These calculated values have been blurred a little, so none is exact

[approximate HSE06] monoclinic HfO2 (P21/c), Mg on Hf's site next to W on Hf's site: binding energy (isolated defects minus complex) for neutral defects = 5.02 eV